Estimates, from a fitted model

# ML-estimated bulk modulus [GPa]; ML-estimated point of fusion [K]
RbOsN$_3$ (Pnma, orthorhombic) | 30.9, 949
GeWO$_4$ | 189, 1543
YInCo$_4$ | 125, 1514
CdMo$_3$Pd$_2$ | 192, 1654
Si0.2Sn0.8 | 54, 606
CoClH (P4/nmm, tetragonal) | 22.3, 646
Pb$_3$CaGe$_2$O$_6$ | 53, 1220
Pr2Ta2Mo3O14 | 146, 1863
FeIO | 35.0, 1122
MgSn$_2$ | 42.1, 654
C$_{0.02}$O$_2$Si$_{0.98}$ | 42.4, 1444
Al$_2$Ti$_{0.935}$O$_{4.408}$F$_{1.8}$H$_{0.2}$ | 138, 1661
GdGa$_{0.9}$Al$_{0.1}$O$_3$ | 181, 1987
Cs24Si136 | 77, 1217
Cs3V4Cu3O16 | 35.7, 1116
YCo$_2$P$_2$ | 137, 1871
CsZn4Ni4F17 | 80, 1282
CdSe$_{0.98}$O$_{0.02}$ | 53, 1463
Li$_{0.1}$Ni$_{0.9}$O (Fm-3m, cubic) | 180, 1962
Cs$_{0.46}$Na$_{0.54}$O$_{1.87}$ | 22.2, 660
MnV4O6 | 170, 2065
VSb (vanadium monoantimonide) | 84, 1577
SrIn6 | 38.7, 684
Fe$_{1.05}$Cr$_{0.008}$Mn$_{0.002}$Ge$_{0.96}$H$_6$O$_6$ | 74, 744
LaAu$_4$ | 107, 1490
Mo$_2$WS$_6$ | 54, 1534
BaInO3 | 119, 1782
YbScAlBO$_6$ | 182, 2107
VSn$_7$P$_4$ | 64, 875
SbF$_5$ (antimony(V) fluoride) | 14.2, 374
Au$_{0.2}$Pd$_{0.8}$Te$_2$ | 63, 981
Ba$_2$CdAs$_2$RuO$_{10}$ | 73, 1467